{"compound": "KPrS2", "space_group": "R-3m", "system": "at 300 K", "method": "ML-r2SCAN+rVV10", "lattice thermal conductivity without isotope scattering [W/m·K]": 4.4}
{"compound": "ordered Mg₀.₅Zn₀.₅O", "space_group": "Pmc2₁", "system": "at a temperature of 300 K", "method": "ML-r2SCAN meta-GGA", "lattice thermal conductivity without isotope scattering [W/m·K]": 36}
{"compound": "MgAs₂", "space_group": "Cmc2₁", "system": "temperature: 300", "method": "ML-r2SCAN+rVV10", "isotropic average of the lattice thermal conductivity tensor at 300 K without isotopic disorder (phonon Boltzmann equation, r2SCAN meta-GGA) [W/m·K]": 4.3}
{"compound": "ZnAl4P4S", "space_group": "P3m1", "system": "at 300 K", "method": "ML-r2SCAN meta-GGA", "lattice thermal conductivity without isotope scattering [W/m·K]": 24.0}